Neither calculated nor measured, every value below is a machine-learned model's estimate of what the named method would find. Some random noise has been added.

In the case of TiGa3 on Si(100) with an interstitial ruthenium atom at the interface (remark: an idealized interface), the segregation energy per atom (most stable interface position minus a position inside the semiconductor) from ML-predicted DFT-r2SCAN is -2.09 eV.
ML-predicted DFT-r2SCAN puts the interface segregation energy (referenced to the dopant inside the semiconductor, negative if the best interface site attracts it) for a single ruthenium interstitial in the interfacial region of Pt2Si/SiGe(100) (remark: an idealized interface) at about -0.7 eV.
As for one oxygen atom in an interstitial position sitting between the Pt film and the Si(110) surface (remark: an idealized interface), the best-site segregation energy (interface minus semiconductor interior) with ML-predicted DFT-r2SCAN comes out at -1.45 eV.
For the dopant segregation energy of one tantalum atom in an interstitial position at the junction of HfGe and Si(110) (remark: an idealized interface), ML-predicted DFT-r2SCAN yields about -3.0 eV.
With exchange and correlation described by ML-predicted DFT-r2SCAN, the interface segregation energy (referenced to the dopant inside the semiconductor, negative if the best interface site attracts it) for the aluminum-on-Si substitution at the interface of Y3Au2 on Si(100) (remark: an idealized interface) is -1.39 eV.
If you need the segregation energy (minimum dopant energy over interface sites minus its energy within the semiconductor) for the Sb_Si substitutional defect at the interface of SiGe(110) with an overlayer of K (remark: an idealized interface), ML-predicted DFT-r2SCAN gives -1.3 eV.
The predicted best-site segregation energy for the Ga_Si substitutional defect at the TaB2/Si(100) interface (remark: an idealized interface), using ML-predicted DFT-r2SCAN, is about -0.5 eV.
If you need the interfacial dopant segregation energy for the sulfur-on-Si substitution at the interface between amorphous SiO2 and Si(100) (remark: an idealized interface; a learned potential made the glass), ML-predicted DFT-r2SCAN gives -1.11 eV.
If ML-predicted DFT-r2SCAN is used for selenium on the Si sublattice at the interface of amorphous B0.9Hf0.1O1.55 on Si(100) (remark: an idealized interface; a learned potential made the glass), the resulting minimum segregation energy (interface minus semiconductor interior, at the most favourable site) is about -0.7 eV.
The ML-predicted DFT-r2SCAN prediction for the interfacial segregation energy (energy at the preferred interface site, taking the semiconductor interior as zero) of hydrogen at an interstitial site at an interface site in the BaGe6 (relaxed from COD 4341768)/Si(110) stack (remark: an idealized interface) is -1.1 eV.
Question: For Nb3Ge on Si(100) with carbon at a site normally held by Si at the interface (remark: an idealized interface), what is the best-site segregation energy in ML-predicted DFT-r2SCAN? Answer: -1.0 eV.
The interfacial segregation energy that ML-predicted DFT-r2SCAN assigns to an extra platinum atom between lattice sites at the interface between Zr5Si3 and Si(111) (remark: an idealized interface) is -1.9 eV.
Within ML-predicted DFT-r2SCAN, the energy of segregation (dopant at the optimal interface site minus dopant in the semiconductor) for the Sn/SiGe(110) heterointerface hosting the Se_Si substitutional defect (remark: an idealized interface) comes to about -2.2 eV.
With the ML-predicted DFT-r2SCAN functional, the bulk-to-interface transfer energy (dopant energy at the best interface site minus that in the semiconductor) for selenium at a site normally held by Ge at the interface that Ge(111) forms with TaGe2 (remark: an idealized interface) works out to -2.80 eV.
System: the Cr_i defect at the Ge(100) face beneath a layer of La (fcc) (remark: an idealized interface); functional: ML-predicted DFT-r2SCAN; interfacial segregation energy: about -2.0 eV.
Modelling an extra fluorine atom between lattice sites at the interface between ZrGe and SiGe(100) (remark: an idealized interface) with ML-predicted DFT-r2SCAN, one finds that the segregation energy (minimum dopant energy over interface sites minus its energy within the semiconductor) is -1.5 eV.
Our ML-predicted DFT-r2SCAN estimate of the best-site segregation energy for niobium at an interstitial site at the Si(110) face beneath a layer of V3Si (A15) (remark: an idealized interface) is about -1.8 eV.
Checked the ML-predicted DFT-r2SCAN solute segregation energy (energy with the dopant at its preferred interface site less that with it in the semiconductor) for one sodium atom in an interstitial position located at the Si(111)/Nb3Ga boundary (remark: an idealized interface) and got about -1.61 eV.
